compound, symmetry, method, shear modulus [GPa]
Ca₂ZnGe₃, P6/mmm, ML-DFT (r2SCAN), 37.9